Surrogate-model predictions

Compound & Space group & System & Theory & Result \\
\hline
sphalerite (ZnS) & - & complex of a vacant zinc site and an iron atom at an interstitial site & ML-estimated HSE06 & binding energy (positive if they attract) (v_Zn(-2) + Fe_i(+1) → v_Zn–Fe_i(-1)) 1.75 eV \\
BN & P63/mmc & mobile interstitial Co [+1], hexagonal & ML-estimated r2SCAN & activation energy for migration 0.21 eV \\